Approximate values from a learned model for real and hypothetical materials

Task: estimate the ML-r2SCAN+rVV10 result for a neutral Ca monovacancy in CaScAsSe (space group #160) (at the Ca-rich extreme).
Answer: formation energy 4.99 eV

Q: What does ML-HSE06+D3 give for a neutral S monovacancy in Sn₂SiS₆ (space group #15) (at the S-rich extreme)?
A: The formation energy is 1.01 eV.

Q: What does ML-r2SCAN give for a neutral S monovacancy in Ni₂GaS₃ (space group #62) (at the S-rich extreme)?
A: The formation energy is 2.63 eV.

Q: What does ML-r2SCAN give for a neutral N vacancy in Ca2GaGeN (space group P21/m) (N-rich)?
A: The formation energy is 2.20 eV.

Q: What does ML-r2SCAN give for a neutral O monovacancy in VTaO₄ (space group #2) (at the O-rich extreme)?
A: The formation energy is 5.87 eV.

Task: estimate the ML-r2SCAN result for a neutral Ni monovacancy in NiSn₄ (space group #142) (at the Ni-rich extreme).
Answer: formation energy 1.12 eV

Task: estimate the ML-r2SCAN result for a neutral Sc monovacancy in Sr₂Ag₅ScS₆ (space group #12) (at the Sc-rich extreme).
Answer: formation energy 7.45 eV

Task: estimate the ML-r2SCAN result for a neutral Na monovacancy in Na₂SiP₂ (space group #122) (at the Na-rich extreme).
Answer: formation energy 2.00 eV

Task: estimate the ML-r2SCAN result for a neutral Ge monovacancy in ScFe₄Ge₆ (space group #121) (at the Ge-rich extreme).
Answer: formation energy 1.44 eV

Task: estimate the ML-r2SCAN result for a neutral Sc monovacancy in Rh₂ScSn (space group #139) (at the Sc-rich extreme).
Answer: formation energy 3.23 eV

Q: What does ML-r2SCAN give for a neutral Ag monovacancy in TlAgZn₁₄S₁₆ (space group #8) (at the Ag-rich extreme)?
A: The formation energy is 0.93 eV.

Task: estimate the ML-r2SCAN result for a neutral S monovacancy in Ce₃Nd₂Tl₃P₈S₂₀ (space group #2) (at the S-rich extreme).
Answer: formation energy 1.47 eV

Task: estimate the ML-r2SCAN result for a neutral Ga monovacancy in AgZnGaPo₃ (space group #8) (at the Ga-rich extreme).
Answer: formation energy 1.30 eV

Q: What does ML-r2SCAN+rVV10 give for a neutral Ge monovacancy in Ca₂Ge₄Te₇ (space group #166) (at the Ge-rich extreme)?
A: The formation energy is 0.90 eV.

Q: What does ML-r2SCAN give for a neutral S monovacancy in La₆CrGe₂S₁₄ (space group #1) (at the S-rich extreme)?
A: The formation energy is 1.99 eV.

Task: estimate the ML-r2SCAN result for a neutral Se vacancy in BaCa3Cu3Se7 (space group P-1) (Se-rich).
Answer: formation energy 0.78 eV

Task: estimate the ML-r2SCAN+rVV10 result for a neutral Ag vacancy in Al4Ag4Te3Se2S3 (space group P-1) (Ag-rich).
Answer: formation energy 0.63 eV

Q: What does ML-r2SCAN+U+rVV10 give for a neutral O monovacancy in Mg₄Ta₂O₉ (space group #60) (at the O-rich extreme)?
A: The formation energy is 6.76 eV.

Task: estimate the ML-r2SCAN result for a neutral Cd monovacancy in Mg₃₀CdBeO₃₂ (space group #123) (at the Cd-rich extreme).
Answer: formation energy 3.18 eV

Q: What does ML-r2SCAN give for a neutral Ga monovacancy in V₄GaN₃ (space group #194) (at the Ga-rich extreme)?
A: The formation energy is 1.67 eV.

Task: estimate the ML-r2SCAN result for a neutral Ca monovacancy in CaLaPtGe₂ (space group #12) (at the Ca-rich extreme).
Answer: formation energy 3.33 eV

Q: What does ML-r2SCAN give for a neutral O monovacancy in TlBa₂TaO₆ (space group #225) (at the O-rich extreme)?
A: The formation energy is 2.83 eV.

Task: estimate the ML-r2SCAN result for a neutral Sn monovacancy in Sr₃Ga₂SnSi (space group #44) (at the Sn-rich extreme).
Answer: formation energy 2.54 eV

Q: What does ML-r2SCAN give for a neutral Mn monovacancy in Mn₁₃Ga₃ (space group #38) (at the Mn-rich extreme)?
A: The formation energy is 0.79 eV.